According to ML-r2SCAN with HSE06 band edges, a phosphorus-on-cobalt antisite defect in CoPS (cobalt phosphosulphide) [Pbca] (under the most favorable growth conditions for the defect) (remark: further charges may be stable) has an E_form (EF at midgap) of 2.26 eV.
According to an ML model of the study of a defect (r2SCAN, against HSE06's band edges), a chromium-for-aluminum substitution in InAl3N4 [Cm] (remark: further charges may be stable) has a defect formation energy E_f (EF at midgap, most favorable chemical potentials) of 1.06 eV.
At the ML model of the study of a defect (r2SCAN, against HSE06's band edges) level, a silver interstitial in In2O3 (diindium trioxide) [Ia-3] (remark: further charges may be stable) shows a defect formation energy E_f (EF at midgap, most favorable chemical potentials) of 2.33 eV.
At the ML-r2SCAN with HSE06 band edges level, a hydrogen interstitial in Ga2Se3 (gallium sesquiselenide) [Cc] (under the most favorable growth conditions for the defect) (remark: further charges may be stable) shows an E_form (EF at midgap) of 1.31 eV.
At the ML-r2SCAN with HSE06 band edges level, a palladium-for-zinc substitution in ZnSe (zinc monoselenide) [F-43m] (under the most favorable growth conditions for the defect) (remark: further charges may be stable) shows an E_form (EF at midgap) of 1.18 eV.
At the ML-r2SCAN+rVV10 with HSE06 band edges level, a lithium-for-cadmium substitution in CdAl2Te4 [I-4] (under the most favorable growth conditions for the defect) (remark: further charges may be stable) shows an E_form (EF at midgap) of -0.06 eV.
According to ML-r2SCAN with HSE06 band edges, a native vanadium interstitial in SrV2O6 (strontium metavanadate) [C2/m] (under the most favorable growth conditions for the defect) (remark: further charges may be stable) has an E_form (EF at midgap) of 1.25 eV.
According to ML-r2SCAN+rVV10 with HSE06 band edges, Sn on Sb's site in CuSbSe2 [Pnma] (in the growth that favours it most) (remark: further charges may be stable) has an E_form (EF at midgap) of 0.20 eV.
According to ML-r2SCAN+rVV10 with HSE06 band edges, a nitrogen-for-oxygen substitution in leiteite zinc metaarsenite (under the most favorable growth conditions for the defect) (remark: further charges may be stable) has an E_form (EF at midgap) of 2.44 eV.
According to an ML model of the study of a defect (r2SCAN, against HSE06's band edges), interstitial Na in Th6Pa4As2O27 [P-3m1] (remark: further charges may be stable) has a defect formation energy E_f (EF at midgap, most favorable chemical potentials) of 1.42 eV.
According to ML-r2SCAN with HSE06 band edges, a zinc interstitial in CaTe3O8 [C2/c] (under the most favorable growth conditions for the defect) (remark: further charges may be stable) has an E_form (EF at midgap) of 2.09 eV.
At the ML model of the study of a defect (r2SCAN, against HSE06's band edges) level, interstitial H in Cd2GeAs4 [Pnma] (remark: further charges may be stable) shows a defect formation energy E_f (EF at midgap, most favorable chemical potentials) of 1.42 eV.
At the ML model of the study of a defect (r2SCAN, against HSE06's band edges) level, a fluorine interstitial in CaO (burnt lime) [Fm-3m] (remark: further charges may be stable) shows a defect formation energy E_f (EF at midgap, most favorable chemical potentials) of 2.35 eV.
According to an ML model of the study of a defect (r2SCAN, against HSE06's band edges), a nitrogen-for-oxygen substitution in MgGa2O4 (magnesium gallium oxide) [P21] (remark: further charges may be stable) has a defect formation energy E_f (EF at midgap, most favorable chemical potentials) of 2.48 eV.
According to ML-r2SCAN with HSE06 band edges, interstitial H in Sr2Sn [Pnma] (in the growth that favours it most) (remark: further charges may be stable) has an E_form (EF at midgap) of 0.64 eV.
According to ML-r2SCAN+rVV10 with HSE06 band edges, Zr on Te's site in BaTeSe [C2] (in the growth that favours it most) (remark: further charges may be stable) has an E_form (EF at midgap) of 3.49 eV.
At the ML-r2SCAN+rVV10 with HSE06 band edges level, a strontium-for-potassium substitution in K3Al2As3 [P21/m] (under the most favorable growth conditions for the defect) (remark: further charges may be stable) shows an E_form (EF at midgap) of 0.50 eV.
According to ML-r2SCAN with HSE06 band edges, a phosphorus-on-sulfur antisite defect in AgPS2 [C2/c] (under the most favorable growth conditions for the defect) (remark: further charges may be stable) has an E_form (EF at midgap) of 1.23 eV.
According to ML-r2SCAN with HSE06 band edges, a phosphorus-for-titanium substitution in TiO2 (titanium(IV) oxide) [P42/mnm] (under the most favorable growth conditions for the defect) (remark: further charges may be stable) has an E_form (EF at midgap) of -0.01 eV.
At the ML model of the study of a defect (r2SCAN, against HSE06's band edges) level, Cu on Y's site in Y3TaO7 [C2221] (remark: further charges may be stable) shows a defect formation energy E_f (EF at midgap, most favorable chemical potentials) of 0.74 eV.
According to ML-r2SCAN with HSE06 band edges, Se on Sb's site in Ti2Ni2GaSb [I-42d] (in the growth that favours it most) (remark: further charges may be stable) has an E_form (EF at midgap) of 0.74 eV.
According to ML-r2SCAN+rVV10 with HSE06 band edges, a native selenium interstitial in GdSiSe3 [P21/c] (under the most favorable growth conditions for the defect) (remark: further charges may be stable) has an E_form (EF at midgap) of 1.60 eV.
At the ML-r2SCAN with HSE06 band edges level, a magnesium-on-tungsten antisite defect in Mg2W3O8 [P63mc] (under the most favorable growth conditions for the defect) (remark: further charges may be stable) shows an E_form (EF at midgap) of 1.86 eV.
At the ML-r2SCAN+rVV10 with HSE06 band edges level, a hydrogen interstitial in BiSb3Te6 [R-3m] (under the most favorable growth conditions for the defect) (remark: further charges may be stable) shows an E_form (EF at midgap) of 1.69 eV.
According to ML-r2SCAN+rVV10 with HSE06 band edges, C on Te's site in TeSe2 [R-3m] (in the growth that favours it most) (remark: further charges may be stable) has an E_form (EF at midgap) of 2.75 eV.
According to ML-r2SCAN with HSE06 band edges, an oxygen-for-fluorine substitution in BaF2 (barium difluoride) [Fm-3m] (under the most favorable growth conditions for the defect) (remark: further charges may be stable) has an E_form (EF at midgap) of 1.26 eV.
According to ML-r2SCAN with HSE06 band edges, a lanthanum-for-barium substitution in BaYF5 [C2/c] (under the most favorable growth conditions for the defect) (remark: further charges may be stable) has an E_form (EF at midgap) of -2.45 eV.
At the ML-r2SCAN with HSE06 band edges level, a lithium-for-lead substitution in PbCO3 (lead(II) carbonate) [Pnma] (under the most favorable growth conditions for the defect) (remark: further charges may be stable) shows an E_form (EF at midgap) of 0.37 eV.
At the ML-r2SCAN with HSE06 band edges level, a zirconium-for-gallium substitution in Ga2O3 (gallium sesquioxide) [C2/m] (under the most favorable growth conditions for the defect) (remark: further charges may be stable) shows an E_form (EF at midgap) of -0.63 eV.
At the ML-r2SCAN with HSE06 band edges level, an oxygen vacancy in Ca2BiVO6 [Cmc21] (under the most favorable growth conditions for the defect) (remark: further charges may be stable) shows an E_form (EF at midgap) of 1.56 eV.
At the ML-r2SCAN with HSE06 band edges level, a bismuth-for-sulfur substitution in MgBeS2 [I-42d] (under the most favorable growth conditions for the defect) (remark: further charges may be stable) shows an E_form (EF at midgap) of 2.49 eV.
According to ML-r2SCAN+rVV10 with HSE06 band edges, a gadolinium-for-tin substitution in SnO2 (tin(IV) oxide) [P63mc] (under the most favorable growth conditions for the defect) (remark: further charges may be stable) has an E_form (EF at midgap) of 2.41 eV.